{"formula": "Ba5Ca3Zn5Ga4Au7", "sg": "P312", "xc": "ML-DFT-r2SCAN", "energy of formation [eV per atom]": -0.59}
{"formula": "Ag2O (110) (Pn-3m)/Hf5Al3N (10-10) (P63/mcm)", "xc": "ML-r2SCAN+rVV10", "remark": "this method failed a lab check", "work of separation [J/m²]": 4.72}